ML estimates for real and hypothetical materials (not calculations).

* melt-quenched amorphous Mg0.22C0.57H0.21 (2.037 g/cm3): ML-r2SCAN+rVV10 (remark: a learned potential made the glass) formation energy E_f 0.12 eV per atom
* melt-quenched amorphous Al0.63Ti0.28P0.09O1.73: ML-r2SCAN+rVV10 (remark: a learned potential made the glass) formation energy E_f -3.16 eV per atom
* melt-quenched amorphous Al0.45Si0.31Zr0.24O1.775: ML-r2SCAN+rVV10 (remark: a learned potential made the glass) formation energy E_f -3.22 eV per atom
* amorphous Sb43As3Se54: ML-r2SCAN+rVV10 (remark: a learned potential made the glass) formation energy E_f -0.15 eV per atom
* melt-quenched amorphous Sr0.2As0.33Te0.28S0.19: ML-r2SCAN+rVV10 (remark: a learned potential made the glass) formation energy E_f -0.50 eV per atom
* melt-quenched amorphous silicon magnesium lanthanum aluminum oxynitride (Mg/(Si+Mg+La+Al) = 0.17, La/(Si+Mg+La+Al) = 0.11, Al/(Si+Mg+La+Al) = 0.1, N/(N+O) = 0.52): ML-r2SCAN+rVV10 (remark: a learned potential made the glass) formation energy E_f -2.08 eV per atom
* melt-quenched amorphous Zn0.41Te0.39In0.2O1.49: ML-r2SCAN+rVV10 (remark: a learned potential made the glass) formation energy E_f -1.48 eV per atom
* melt-quenched amorphous Sn0.46In0.44Zr0.1O1.78: ML-r2SCAN+rVV10 (remark: a learned potential made the glass) formation energy E_f -1.97 eV per atom
* amorphous Si54Ni46 oxide: ML-r2SCAN+rVV10 (remark: a learned potential made the glass) formation energy E_f -2.53 eV per atom
* melt-quenched amorphous Hf0.62Sc0.25Ge0.13O1.875: ML-r2SCAN+rVV10 (remark: a learned potential made the glass) formation energy E_f -3.49 eV per atom
* melt-quenched amorphous Zr0.64Ta0.3Te0.06O2.15: ML-r2SCAN+rVV10 (remark: a learned potential made the glass) formation energy E_f -3.31 eV per atom
* melt-quenched amorphous Ga0.3Te0.12Se0.58: ML-r2SCAN+rVV10 (remark: a learned potential made the glass) formation energy E_f -0.41 eV per atom